Formula; Symmetry; Method; Drude plasma frequency [eV]
PtPd₁₈Ir₂Zn₃; Cmc2₁, #36; ML-r2SCAN; 3.23
Mg7Al3Co7Re4; Pm-3m; ML-r2SCAN; 2.41
Hf₃ZnCr₂Ga₆GeRh₅; P-1, #2; ML-r2SCAN; 2.15
Ti3Hg2; P4/m; ML-r2SCAN; 2.27
Sr24Cu4IrRh7; P-31m; ML-r2SCAN; 1.88
Y₂In₆Si₃Ag₂Pd₆; C2/m, #12; ML-r2SCAN; 4.02
Rb2Au3In; Pmma; ML-r2SCAN; 1.99
ReVHf; P4/mmm, #123; ML-r2SCAN; 4.48